Estimates from a network trained on simulations for real and hypothetical materials

CuHf3Se6 in P-3m1 by ML-r²SCAN => intrinsic resistivity at 300 K 99 uOhm cm
N2Sc3 in P-3m1 by ML-r²SCAN => intrinsic resistivity at 300 K 20.1 uOhm cm